glassy Mo44H56 (1.477 g/cm3) | ML-r²SCAN+rVV10 (remark: a learned potential made the glass) | energy of formation ΔEf 0.17 eV per atom